# Predictions of a model fitted to DFT for known or invented materials (not first-principles results)

ML-r2SCAN+rVV10 run on NaF(001) (rock salt structure) covered by Ru(0001) (remark: this method failed a lab check) finished: ideal work of separation = 0.44 J/m²
ML-r2SCAN+rVV10 run on Hf-terminated SrHfO₃(010) (orthorhombic perovskite structure) covered by V(110) (remark: this method failed a lab check) finished: ideal work of separation = 2.04 J/m²
ML-r2SCAN+rVV10 run on Ti-terminated Ti₅Si₃(101̄1) (Mn5Si3 structure) covered by Cu(001) (remark: this method failed a lab check) finished: ideal work of separation = 3.40 J/m²
ML-r2SCAN+rVV10 run on Pb(001) on WSi2(001) (molybdenum disilicide structure) (remark: this method failed a lab check) finished: ideal work of separation = 1.39 J/m²
ML-r2SCAN+rVV10 run on Pt₂Si(101) (ThH2 structure) covered by Ni(111) (remark: this method failed a lab check) finished: ideal work of separation = 3.22 J/m²
ML-r2SCAN+rVV10 run on Pt(001) on BaWO4(001) (scheelite structure) (remark: this method failed a lab check) finished: ideal work of separation = 0.79 J/m²
ML-r2SCAN+rVV10 run on Si₃N₄(101̄0) (α-silicon nitride structure) covered by Tl(0001) (remark: this method failed a lab check) finished: ideal work of separation = 1.16 J/m²
ML-r2SCAN+rVV10 run on NbN(110) (rock salt structure) covered by Tl(0001) (remark: this method failed a lab check) finished: ideal work of separation = 1.60 J/m²
ML-r2SCAN+rVV10 run on KMgF₃(110) (cubic perovskite structure) covered by TiAl(101) (remark: this method failed a lab check) finished: ideal work of separation = 0.80 J/m²
ML-r2SCAN+rVV10 run on Ti-terminated PbTiO₃(100) (tetragonal perovskite structure) covered by K(110) (remark: this method failed a lab check) finished: ideal work of separation = 0.96 J/m²
ML-r2SCAN+rVV10 run on ZrO2-terminated BaZrO₃(001) (cubic perovskite structure) covered by Fe(110) (remark: this method failed a lab check) finished: ideal work of separation = 1.54 J/m²
ML-r2SCAN+rVV10 run on Sr(001) on BP(110) (zinc blende structure) (remark: this method failed a lab check) finished: ideal work of separation = 1.71 J/m²
ML-r2SCAN+rVV10 run on Au(001) on Ta2C(0001) (anti-CdI2 structure) (remark: this method failed a lab check) finished: ideal work of separation = 4.32 J/m²
ML-r2SCAN+rVV10 run on Bi(0001) on Ta2O5(110) (B-type pentoxide structure) (remark: this method failed a lab check) finished: ideal work of separation = 0.43 J/m²
ML-r2SCAN+rVV10 run on NiGe(111) (MnP structure) covered by CuZn(110) (remark: this method failed a lab check) finished: ideal work of separation = 2.47 J/m²
ML-r2SCAN+rVV10 run on MoO₂(100) (tugarinovite structure) covered by Sb(0001) (remark: this method failed a lab check) finished: ideal work of separation = 0.50 J/m²